Estimated by a model fitted to DFT

Calculations on a complex of Sn on the Al site and a N interstitial in α-Al2O3 (R-3c) with surrogate HSE06 yield an association energy for Sn_Al(+1) + N_i(+2) → Sn_Al–N_i(+3) of -0.81 eV. With surrogate HSE06, we obtain for the P vacancy next to the Be-on-Ga substitution in zinc-blende GaP (F-43m) a binding energy (attraction positive) for Be_Ga(-1) + v_P(-1) → Be_Ga–v_P(-2) of -0.27 eV. Calculations on a complex of interstitial F and a Mn atom at an interstitial site in monoclinic ZrO2 with ML-predicted HSE06 yield a binding energy for all-neutral constituents of 2.72 eV. With surrogate HSE06, we obtain for a vacancy on the N sublattice next to Mn substituting for Al in wurtzite AlN a binding energy for all-neutral constituents of 3.46 eV.